Rb4ICl3 (I4/mmm) by ML-r2SCAN+rVV10 → hole mass 2.64 m_e
cubic Sn3P4 (P-43m) by ML-r2SCAN+rVV10 → hole mass 0.51 m_e
monoclinic O2(SeH)F (P2_1/m) by ML-r2SCAN+rVV10 → hole mass 2.00 m_e
monoclinic Cr8H12Br4MnO6 (P2_1/c) by ML-r2SCAN+rVV10 → hole mass 21.2 m_e
monoclinic Rb4NbCu2Cl11 (P2_1) by ML-r2SCAN+rVV10 → hole mass 4.0 m_e
tetragonal Ca2ScAgTe4 (I4/m) by ML-r2SCAN+rVV10 → hole mass 0.44 m_e
orthorhombic YIn2N3 (Cmc2_1) by ML-r²SCAN → hole mass 1.81 m_e
orthorhombic ordered Cd0.5Mg0.5S (Pmn2_1) by ML-r²SCAN → hole mass 1.20 m_e